At the ML-HSE06 + spin-orbit coupling level, In0.375Ga0.625As0.3125Sb0.6875/Al0.9375Ga0.0625As on a (001) In0.375Al0.625Sb substrate (remark: this method failed a lab check) shows a conduction band offset Ec(Al0.9375Ga0.0625As) − Ec(In0.375Ga0.625As0.3125Sb0.6875) of 0.28 eV.